ML-r²SCAN predicts that orthorhombic La₄As₃ (space group Cmcm) has a volume of 29.8 A^3/atom.
ML-r2SCAN+rVV10 predicts that Cr10TeS (space group P-4n2) has a cohesive energy (E_coh) of 3.55 eV/atom.